Estimates, from a fitted model

Columns: ML-estimated high-frequency dielectric constant; ML-estimated room-temperature thermal conductivity [W/(m K)]; ML-estimated Debye temperature [K]
Ta2Cu3O8 | 4.62 3.61 350
Pb1.83Mg0.74Nb1.26O6.39 | 5.5 1.17 341
EuTaO4 (space group P2/c) | 4.39 4.40 397
CeSb6Te9S2 | 31.2 0.68 179
Zn3Si9B3N17 | 4.06 11.5 820
P0.97Sb0.03 | 10.7 11.5 310
GeAs2S6 | 6.1 2.72 210
Cl7Fe2Na | 3.47 1.57 200